At the ML-r2SCAN+rVV10 level, the single-layer zirconium trisulfide/niobium disulfide interface shows a rigid work of separation of 0.28 J/m². According to ML-r2SCAN+rVV10, the single-layer phosphorene/ruthenium(0001) interface has a rigid work of separation of 3.80 J/m². At the ML-r2SCAN+rVV10 level, the single-layer h-BN/bismuth(0001) interface shows a rigid work of separation of 0.23 J/m². At the ML-r2SCAN+rVV10 level, the single-layer h-BN/vanadium disulfide interface shows a rigid work of separation of 0.29 J/m².